| crystal | theory | remark | work of separation [J/m²] |
|---|---|---|---|
| PtIn2(111) deposited on FeCo(110) | ML-r2SCAN+rVV10 | this method failed a lab check | 2.46 |